Crystal  Space group  System  Method  Remark  Result
ZrNi2Si2 on ZnTe(110)  -  -  ML-DFT-r2SCAN  -  interface energy per unit area 1.20 J m-2
ZrPtAg6  P4/mmm  (103) surface  ML-DFT-r2SCAN  -  E_surf 1.18 J m-2
HfMn on amorphous Al2O3 with 2 O/nm² between them  -  -  ML-DFT-r2SCAN  a learned potential made the glass; this method failed a lab check  WF_eff 3.64 eV
Ag3PS4(110) [Pmn2_1] with a TiO2(100) [P4_2/mnm] overlayer  -  -  ML-r2SCAN+rVV10 with HSE06 band edges  -  valence band offset (TiO2 relative to Ag3PS4) -2.26 eV
Sr8MgPt2  I-42m  -  ML-r2SCAN, quasi-harmonic to first order  -  average linear CTE at 300 K (r2SCAN) 17.5 ppm/°C
Pt6PAl  R-3m  -  ML-DFT-r2SCAN  -  estimated energy gap 0.00 eV
In(110) [I4/mmm]/Ba2MgWO6(110) [Fm-3m]  -  -  ML-r2SCAN+rVV10 with HSE06 band edges  this method failed a lab check  electron injection barrier 0.52 eV
RhSc6Ti2  P2_1/c, No. 14  -  ML-DFT-r2SCAN  -  plasma frequency 1.44 eV
BaSnO3/NaTaO3, (001) orientation, at the in-plane lattice constant of SrTiO3  -  -  an ML model of a dielectric-dependent hybrid + spin-orbit coupling  this method failed a lab check  valence band offset (BaSnO3 relative to NaTaO3) -0.16 eV
Ge0.25Si0.75/Ga0.8125Al0.1875As, (110) orientation, at the in-plane lattice constant of ZnS0.625Te0.375  -  -  ML-HSE06 + spin-orbit coupling  this method failed a lab check  conduction band offset (Al0.1875Ga0.8125As relative to Si0.75Ge0.25) 0.37 eV
Mg9Ag6Sb8  F-43m  (100) surface  ML-DFT-r2SCAN  -  E_surf 0.54 J m-2
Li3Mg2Ga3Hg4O12  C2  (001) surface  ML-DFT-r2SCAN  -  ionization potential 5.91 eV
OS4  P-42_1c, No. 114  (110) surface  ML-DFT-r2SCAN  -  E_surf 0.09 J m-2
CuGa2 on AlSb(001)  -  -  ML-DFT-r2SCAN  -  interface energy per unit area 0.64 J m-2
Lu5Si3/AlN(10-10) metal-semiconductor junction  -  -  ML-r2SCAN with HSE06 band edges  this method failed a lab check  electron injection barrier 2.33 eV
F5Nb2O23V9  Cmc2_1, No. 36  (110) surface  ML-DFT-r2SCAN  -  ionization potential 6.29 eV
TiO2(101) [I4_1/amd] with a SrIn2P2(10-10) [P6_3/mmc] overlayer  -  -  ML-r2SCAN+rVV10 with HSE06 band edges  -  valence band offset (SrIn2P2 relative to TiO2) 3.79 eV
Zn4TeSe3  R3m  Te on Zn's site  ML-DD-RSH-CAM  further charges may be stable  transition level ε(0/+1) measured from the VBM 0.41 eV
O8Pb3Sn  P2, No. 3  -  ML-HSE06, on the structure from r2SCANh  -  electronic contribution to the relative permittivity at the HSE06 level 5.61
Sc16Sb15Te  Im-3m  (321) surface  ML-r2SCAN+rVV10  -  work function 4.13 eV
In3P5SnZn  C222, No. 21  -  ML-HSE06+D3  -  static k value 12.0
Cr(110)–MgO(110) interface  -  -  ML-r2SCAN+rVV10  this method failed a lab check  work of separation 2.45 J m-2
Co9CrFe2O18  Pm, No. 6  -  ML-r2SCAN+U  -  ΔHf -1.38 eV/atom
ClFIRb  R3m, No. 160  -  ML-r2SCAN+rVV10  -  hole mass 2.49 m₀